K8RuTl10 (space group P42/nmc, No. 137) by ML-HSE06 => estimated band gap Eg 0.05 eV
C12H12AgBr3O3S (space group P-1, No. 2) by ML-HSE06 => estimated band gap Eg 3.96 eV
Ba(N3)Br (space group P21/m, No. 11) by ML-GW (G0W0 from r²SCAN) => estimated band gap Eg 6.74 eV
Ba4Ti3InP4 (space group Pm, No. 6) by ML-HSE06 => estimated band gap Eg 0.00 eV